Machine-learning estimates, not calculations

The Ba_Hf-Mo_Hf complex in monoclinic HfO2 in P21/c was studied in ML-estimated HSE06 (remark: shallow levels aren't counted), where its charge transition level (+1/0) below the conduction band minimum equals 4.66 eV.

Within ML-HSE06, As on the C sublattice paired with substitutional N on the C site at nearest-neighbour distance in 4H-SiC (remark: shallow levels aren't counted) is found to have a +2/0 level below the conduction band minimum of 0.41 eV.